Surrogate-model predictions

We ran ML-HSE06 on a cadmium atom occupying an aluminum lattice site next to a lithium atom occupying an aluminum lattice site (Cd_Al–Li_Al) in alpha-Al2O3 [R-3c] and found that its complex binding energy for (Cd_Al–Li_Al)⁰ from Cd_Al⁰ + Li_Al⁰ (> 0 is attractive) is 0.78 eV.
We ran ML-HSE06 on a gallium atom occupying a lanthanum lattice site next to the manganese interstitial (Ga_La–Mn_i) in hexagonal La2O3 [P-3m1] and found that its complex binding energy for (Ga_La–Mn_i)⁶⁺ from Ga_La⁺ + Mn_i⁵⁺ (> 0 is attractive) is 0.88 eV.
We ran surrogate HSE06 on a chromium atom occupying a silicon lattice site next to the potassium interstitial (Cr_Si–K_i) in zinc-blende Si0.5Ge0.5 (ordered alloy) and found that its complex binding energy for neutral pair from neutral constituents (> 0 is attractive) is 0.81 eV.
We ran surrogate HSE06 on substitutional molybdenum next to the lithium interstitial (Mo_Ge–Li_i) in Ge and found that its complex binding energy for EF at the VBM (> 0 is attractive) is -0.38 eV.
When a lutetium atom occupying an yttrium lattice site next to the sodium interstitial (Lu_Y–Na_i) in bixbyite Y2O3 is calculated with ML-HSE06, the complex binding energy for EF at midgap (> 0 is attractive) is 0.09 eV.
When a phosphorus atom occupying an aluminum lattice site next to an aluminum vacancy defect (P_Al–v_Al) in aluminum nitride AlN is calculated with ML-predicted HSE06, the complex binding energy for (P_Al–v_Al)⁺ from P_Al²⁺ + v_Al⁻ (> 0 is attractive) is 2.01 eV.
When a cadmium atom occupying a zinc lattice site next to an oxygen vacancy defect (Cd_Zn–v_O) in zinc oxide ZnO is calculated with surrogate HSE06, the complex binding energy for EF at the CBM (> 0 is attractive) is 0.52 eV.
We ran surrogate HSE06 on a cadmium atom occupying a silicon lattice site next to a rhenium atom occupying a silicon lattice site (Cd_Si–Re_Si) in beta-Si3N4 and found that its complex binding energy for (Cd_Si–Re_Si)⁰ from Cd_Si⁻ + Re_Si⁺ (> 0 is attractive) is 1.79 eV.
When Sc on Mg's site next to Zr on Mg's site in MgO [Fm-3m] is calculated with ML-estimated HSE06, the complex binding energy for (Sc_Mg–Zr_Mg)⁺ from Sc_Mg⁺ + Zr_Mg⁰ (> 0 is attractive) is 0.3 eV.
When a beryllium vacancy defect next to the nitrogen interstitial (v_Be–N_i) in wurtzite BeO [P63mc] is calculated with estimated HSE06, the complex binding energy for (v_Be–N_i)⁻ from v_Be²⁻ + N_i⁺ (> 0 is attractive) is 3.83 eV.
We ran ML-estimated HSE06 on a barium atom occupying a scandium lattice site next to a scandium vacancy defect (Ba_Sc–v_Sc) in cubic Sc2O3 [Ia-3] and found that its complex binding energy for (Ba_Sc–v_Sc)⁰ from Ba_Sc⁰ + v_Sc⁰ (> 0 is attractive) is 1.93 eV.
When a lanthanum atom occupying a gallium lattice site next to a tin atom occupying a gallium lattice site (La_Ga–Sn_Ga) in indium gallium zinc oxide InGaZnO4 [P2/m] (ordered alloy) is calculated with ML-HSE06, the complex binding energy for (La_Ga–Sn_Ga)⁺ from La_Ga⁰ + Sn_Ga⁺ (> 0 is attractive) is 0.04 eV.
When Ag on Zr's site next to Ta on Hf's site in HfZrO4 [Pc] (an ordered alloy) is calculated with ML-predicted HSE06, the complex binding energy for (Ag_Zr–Ta_Hf)²⁻ from Ag_Zr³⁻ + Ta_Hf⁺ (> 0 is attractive) is 0.69 eV.
When a magnesium atom occupying a tungsten lattice site next to a sodium atom occupying a tungsten lattice site (Mg_W–Na_W) in 2H-WSe2 [P63/mmc] is calculated with surrogate HSE06, the complex binding energy for (Mg_W–Na_W)²⁻ from Mg_W⁻ + Na_W⁻ (> 0 is attractive) is 1.25 eV.
When an oxygen vacancy defect next to the fluorine interstitial (v_O–F_i) in β-Ga2O3 [C2/m] is calculated with ML-estimated HSE06, the complex binding energy for (v_O–F_i)⁺ from v_O²⁺ + F_i⁻ (> 0 is attractive) is 2.14 eV.
We ran ML-predicted HSE06 on substitutional boron next to substitutional strontium (B_C–Sr_C) in diamond (C) and found that its complex binding energy for (B_C–Sr_C)²⁺ from B_C⁻ + Sr_C²⁺ + h⁺ (> 0 is attractive) is 3.85 eV.
When a zinc atom occupying a silicon lattice site next to the nickel interstitial (Zn_Si–Ni_i) in 4H-SiC is calculated with ML-predicted HSE06, the complex binding energy for EF at the CBM (> 0 is attractive) is 0.43 eV.
When an iron atom occupying a gallium lattice site next to a gallium vacancy defect (Fe_Ga–v_Ga) in gallium arsenide GaAs is calculated with ML-HSE06, the complex binding energy for (Fe_Ga–v_Ga)⁺ from Fe_Ga⁰ + v_Ga⁰ + h⁺ (> 0 is attractive) is 0.34 eV.
When a zirconium atom occupying a germanium lattice site next to the potassium interstitial (Zr_Ge–K_i) in rutile GeO2 is calculated with ML-estimated HSE06, the complex binding energy for neutral pair from neutral constituents (> 0 is attractive) is 0.13 eV.
We ran ML-predicted HSE06 on Fe on Zr's site next to interstitial F in monoclinic ZrO2 [P21/c] and found that its complex binding energy for neutral pair from neutral constituents (> 0 is attractive) is 0.58 eV.
When a tin vacancy defect next to the chlorine interstitial (v_Sn–Cl_i) in rutile SnO2 [P42/mnm] is calculated with estimated HSE06, the complex binding energy for EF at midgap (> 0 is attractive) is 2.4 eV.
We ran estimated HSE06 on a gallium divacancy (v_Ga–v_Ga) in gallium nitride GaN and found that its complex binding energy for neutral pair from neutral constituents (> 0 is attractive) is 1.22 eV.
We ran ML-HSE06 on an iron atom occupying a tungsten lattice site next to the hydrogen interstitial (Fe_W–H_i) in tungstenite (WS2) [P63/mmc] and found that its complex binding energy for neutral pair from neutral constituents (> 0 is attractive) is 0.76 eV.
When a bromine atom occupying a tellurium lattice site next to a rhenium atom occupying a zinc lattice site (Br_Te–Re_Zn) in zinc telluride ZnTe is calculated with ML-HSE06, the complex binding energy for (Br_Te–Re_Zn)²⁺ from Br_Te⁺ + Re_Zn⁺ (> 0 is attractive) is -0.13 eV.
We ran estimated HSE06 on the chlorine interstitial next to the nickel interstitial (Cl_i–Ni_i) in Si and found that its complex binding energy for (Cl_i–Ni_i)⁰ from Cl_i⁰ + Ni_i⁰ (> 0 is attractive) is 0.32 eV.
We ran ML-estimated HSE06 on a tantalum atom occupying a hafnium lattice site next to the chromium interstitial (Ta_Hf–Cr_i) in hafnium oxide HfO2 [Pca21] and found that its complex binding energy for (Ta_Hf–Cr_i)³⁺ from Ta_Hf⁺ + Cr_i²⁺ (> 0 is attractive) is -0.04 eV.
We ran estimated HSE06 on a nitrogen atom occupying an oxygen lattice site next to the potassium interstitial (N_O–K_i) in HfSiO4 [I41/amd] and found that its complex binding energy for (N_O–K_i)²⁻ from N_O⁻ + K_i⁻ (> 0 is attractive) is 0.06 eV.
When an arsenic atom occupying a sulfur lattice site next to a gallium atom occupying a sulfur lattice site (As_S–Ga_S) in cubic ZnS is calculated with estimated HSE06, the complex binding energy for (As_S–Ga_S)²⁺ from As_S⁺ + Ga_S⁺ (> 0 is attractive) is 1.36 eV.
We ran ML-estimated HSE06 on Lu on Si's site next to interstitial O in alpha-quartz SiO2 [P3221] and found that its complex binding energy for (Lu_Si–O_i)²⁺ from Lu_Si⁺ + O_i⁺ (> 0 is attractive) is 1.86 eV.
We ran ML-predicted HSE06 on a fluorine atom occupying a nitrogen lattice site next to the carbon interstitial (F_N–C_i) in h-BN [P63/mmc] and found that its complex binding energy for (F_N–C_i)⁰ from F_N⁰ + C_i⁰ (> 0 is attractive) is 4.8 eV.
We ran ML-predicted HSE06 on a sodium atom occupying an indium lattice site next to the sodium interstitial (Na_In–Na_i) in cubic In2O3 and found that its complex binding energy for (Na_In–Na_i)⁻ from Na_In²⁻ + Na_i⁺ (> 0 is attractive) is 1.27 eV.
We ran ML-predicted HSE06 on interstitial Co next to interstitial Co in zinc-blende InP [F-43m] and found that its complex binding energy for (Co_i–Co_i)²⁺ from Co_i⁺ + Co_i⁺ (> 0 is attractive) is -0.14 eV.